O migration by the vacancy mechanism in Ba2HfO4 (Cmce) (charge: -2, path: the easiest) was studied in ML-HSE06 on a learned potential's paths, where its diffusion energy barrier equals 0.53 eV.